Machine-learning estimates, not calculations

When I-42m Cu2ZnSiTe4(110) on I-42d CuInSe2(110) is calculated with ML-r2SCAN+rVV10, the work of separation (WoS) is 0.78 J m-2. When Nb3B2(110) with a TiRe(100) overlayer is calculated with ML-r2SCAN+rVV10, the work of separation (WoS) is 5.43 J m-2. We ran ML-r2SCAN+rVV10 on cubic GaN(110) with a BaNb4O6(100) overlayer (remark: this method failed a lab check: work of separation) and found that its work of separation (WoS) is 2.1 J m-2. When hexagonal BN(0001) with a Cu(110) overlayer is calculated with ML-r2SCAN+rVV10 (remark: this method failed a lab check: work of separation), the work of separation (WoS) is 0.47 J m-2. We ran ML-r2SCAN+rVV10 on P6/mmm YbSi2(11-21) on Fm-3m Ir2P(110) and found that its work of separation (WoS) is 3.38 J m-2. We ran ML-r2SCAN+rVV10 on Cr(110) on LaPO4(001) (monazite structure) (remark: this method failed a lab check: a work of adhesion's change between two substrates) and found that its interfacial cleavage energy is 1.29 J m-2. We ran ML-r2SCAN+rVV10 on InAs(100) with an Au(111) overlayer (remark: this method failed a lab check: work of separation) and found that its work of separation (WoS) is 1.25 J m-2. When CaCN2(11-20) with a CuSe2(010) overlayer is calculated with ML-r2SCAN+rVV10 (remark: this method failed a lab check: work of separation), the work of separation (WoS) is 0.38 J m-2. When Pm-3m BaMoO3(100) on R-3m MoB2(10-14) is calculated with ML-r2SCAN+rVV10, the work of separation (WoS) is 2.15 J m-2. We ran ML-r2SCAN+rVV10 on MoSe2(0001) with a body-centered cubic W(100) overlayer (remark: this method failed a lab check: work of separation) and found that its work of separation (WoS) is 1.62 J m-2. We ran ML-r2SCAN+rVV10 on Pm-3m ScPd3(100) on P-3m1 SrMg2Sb2(0001) (remark: this method failed a lab check: work of separation) and found that its work of separation (WoS) is 1.97 J m-2. When MgB4(100) with a Nb3Te(111) overlayer is calculated with ML-r2SCAN+rVV10 (remark: this method failed a lab check: work of separation), the work of separation (WoS) is 2.89 J m-2. We ran ML-r2SCAN+rVV10 on I4/mmm In(001) on I-42d CuBS2(101) (remark: this method failed a lab check: work of separation) and found that its work of separation (WoS) is 1.09 J m-2. We ran ML-r2SCAN+rVV10 on ScPtSb(100) with a Nb(110) overlayer (remark: this method failed a lab check: work of separation) and found that its work of separation (WoS) is 2.52 J m-2. We ran ML-r2SCAN+rVV10 on Pm-3m TiRu(110) on P-4m2 InGaAs2(100) [zincblende (110)] (remark: this method failed a lab check: work of separation) and found that its work of separation (WoS) is 2.69 J m-2. When a Sr(111) coating on Li2O(111) is calculated with ML-r2SCAN+rVV10 (remark: this method failed a lab check: a work of adhesion's change between two substrates), the interfacial cleavage energy is 0.27 J m-2.